Properties predicted by machine learning for possibly hypothetical materials:

Q: What does ML-r²SCAN with HSE06's shift give for amorphous Zr60Hf20Al20 oxide (remark: a learned potential made the glass; this method failed a lab check)?
A: The predicted optical band gap E$_g$ from the Tauc plot is 5.2 eV.

Q: What does ML-r²SCAN with HSE06 band edges give for the point defect $\mathrm{Li_{Zn}}$ in monoclinic Ca1 O4 Zn3 in #8 (remark: further charges may be stable)?
A: The trap level E$_t$ − E$_v$ (0/−1) is 0.9 eV.

Task: estimate the ML-r2SCAN result for the (0 0 1) face of monoclinic Ga4 Mg1 O15 Si3 Sn1 in #11.
Answer: E$_{vac}$ − E$_{VBM}$ 8.0 eV

Task: estimate the ML-r2SCAN result for the (21-34) surface of Ca4TiSn3W9O27 in R-3 (from the bulk band edges).
Answer: E$_{vac}$ − E$_{VBM}$ 5.2 eV

Task: estimate the ML-r2SCAN result for tetragonal Au2 Cs2 S4 Ti1 in #132 (for T = 300 K).
Answer: phonon thermal conductivity of the isotopically pure crystal 0.7 W/(m·K)

Q: What does ML-r²SCAN+rVV10 give for a hexagonal Tb(0001)/orthorhombic PtSi(101) junction (remark: this method failed a lab check)?
A: The ideal work of separation is 3.7 J/m2.

Q: What does ML-r2SCAN give for Na2Y2As2TeO10 in P21/c (remark: without LO-TO splitting)?
A: The top zone-centre optical mode is 895 cm⁻¹.

Q: What does ML-r2SCAN give for trigonal Al1 K3 O8 P2 in #164 (remark: without LO-TO splitting)?
A: The top zone-centre optical mode is 1175 cm⁻¹.

Q: What does ML-r2SCAN give for Cs3Na2AlAs2F18 in P21/c?
A: The static dielectric constant ε$_0$ is 5.5.

Q: What does ML-r²SCAN+rVV10 give for trigonal As1 In1 Sr1 in #156?
A: The hole effective mass m$_p$* is 0.27 m0.

Q: What does ML-r²SCAN+rVV10 give for a hexagonal SrPd$_5$(10$\bar{1}$0)/rock-salt ThP(100) junction (remark: this method failed a lab check)?
A: The ideal work of separation is 3.2 J/m2.

Q: What does ML-r²SCAN, quasi-harmonic to first order give for hexagonal As1 Pd1 in #194?
A: The mean linear thermal expansion coefficient at 300 K from r2SCAN is 14 ×10⁻⁶ K⁻¹.